According to ML-r²SCAN, LiNd2(CN2)2F3 [No. 15] has a ν of 0.319.
At the ML-r²SCAN level, SrCaB2O5 [No. 14] (temperature: 300 K) shows a frequency ω at which the normalized cumulative κL reaches 90% of 173 cm-1.
According to ML-r2SCAN shifted to the HSE06 gap, Zn2GdSbO6 [Fm-3m] has an ideal solar cell efficiency η (thickness L = 0.5 μm, direct absorption) of 0.0 %.
At the ML-r²SCAN level, NF3 [P-1] shows a Δn of 0.070.
According to ML-r²SCAN, Cu2Rh4Ag3 [C2/m] has a cohesive energy including spin-orbit coupling of 4.06 eV/atom.
According to ML-r2SCAN+U+rVV10 shifted to the HSE06 gap, Na3U7O19 [No. 2] has a photon energy at which the direct absorption coefficient reaches 10 μm⁻¹ of 4.57 eV.
According to ML-r²SCAN, YMg4V2CoPt9 [R3] has an estimated band gap including spin-orbit coupling of 0.00 eV.
At the ML-r2SCAN+rVV10 level, BaLaPdO3 [Cmcm] shows an interband ε2 at 1 eV of 1.27.
According to ML-r2SCAN+rVV10 and r2SCAN, In7Te10 [No. 142] has an elastic constant C44 of 9.6 GPa.
According to ML-r²SCAN, FeTh2Se5 [No. 8] has a highest Γ-point LO phonon wavenumber of 241 cm-1.
According to ML-r²SCAN, Rh7Si [No. 225] has an ε2 at 633 nm of 30.1.
At the ML-r2SCAN+rVV10 level, I41/amd WB(001) on I4/m Hf5Te4(110) shows a contact potential difference (CPD) of 1.21 eV.
According to ML-r²SCAN, La2SiO5 [No. 36] (temperature: 300 K) has a median heat-carrier lifetime of 5.5 ps.
At the ML-r2SCAN+rVV10 level, InI2Br [No. 2] (temperature: 300 K) shows a lattice thermal conductivity including grain-boundary scattering (100 nm grains) of 0.71 W/(m·K).
At the ML-r2SCAN+rVV10 level, Rh(111) in contact with SrVO3(110) (remark: this method failed a lab check) shows a Young's contact angle of 118 deg.
At the ML-r2SCAN+U level, Ba2AcNiO6 [No. 87] shows a magnetic polarization J of 0.035 T.
At the ML-r²SCAN level, Ru3GaGe2 [No. 19] shows an elastic constant C33 of 331 GPa.
At the ML-r²SCAN level, CaZn4Ni4 [No. 139] shows an ε2 at 633 nm of 16.8.
According to ML-r²SCAN, Hf4Ta4Ga3Ir3 [No. 191] has a calculated density of 15.0 g/cm^3.
At the ML-r2SCAN+U and HSE06 level, CaMnV2O8 [C2/m] shows a sum of IR intensities of 14520 km/mol.
At the ML-r²SCAN level, SrPtGaSi2 [No. 119] shows an optical reflectivity R at 633 nm of 49.8 %.
At the ML-r2SCAN+rVV10 and r2SCAN level, TlGeCl3 [R3m] shows a highest electromechanical coupling k² in the thickness-shear mode of 13.4 %.
According to ML-r2SCAN+rVV10, Ni4Eu3V9C36Cl32 [No. 1] has a largest local moment of 6.7 Bohr magnetons.
At the ML-r²SCAN level, Li2Cu2O3 [No. 10] shows a magnetic moment per atom of 0.000 μ_B/atom.